According to ML-HSE, v_O^× in tetragonal Sn5Al2TiGd3O17 [I4mm, no. 107] (at the O-rich extreme) has an energy of formation of 3.71 eV.

At the ML-r2SCAN+rVV10 level, orthorhombic PtScSr (010) [Pmmn, no. 59] shows an E_vac − EF of 2.53 eV.